These calculated values have been blurred a little, so none is exact

quartz (silica) in P3221, #154, Mg–Na complex (Mg_{Si}–Na_{i}) by approximate hybrid DFT (HSE06) (remark: the host may rearrange around Mg_Si–Na_i(+2); the host may rearrange around Mg_Si(+1); a lower state of Mg_Si(+1) may be missing) => binding energy Eb ((Mg_{Si}-Na_{i}) (q = +2) formed from Mg_{Si} (q = +1) + Na_{i} (q = +1), > 0 is attractive) 0.54 eV
h-BN in P63/mmc, B on N's site next to Be on B's site by approximate hybrid DFT (HSE06) (remark: B_N–Be_B(+1) may not be converged; B_N(+1) may not be converged) => binding energy Eb ((B_{N}-Be_{B}) (q = +1) formed from B_{N} (q = +1) + Be_{B} (q = 0), > 0 is attractive) 3.54 eV
bixbyite indium(III) oxide in Ia-3, #206, N–Zn complex (N_{O}–Zn_{In}) by approximate hybrid DFT (HSE06) => binding energy Eb ((N_{O}-Zn_{In}) (q = +2) formed from N_{O} (q = +3) + Zn_{In} (q = -1), > 0 is attractive) 2.63 eV
IGZO in P2/m, #10, Al–Ga complex (Al_{Zn}–Ga_{Zn}), ordered alloy structure by approximate hybrid DFT (HSE06) => binding energy Eb (Fermi level at the valence band maximum, > 0 is attractive) -0.4 eV